A fitted model's guesses.

Crystal & Functional & Remark & Volumetric mass density [g/cm³] \\
\hline
amorphous MoNbB (atomic ratio Mo:Nb:B = 72:9:19) & ML-DFT (r2SCAN) & a learned potential made the glass & 9.17 \\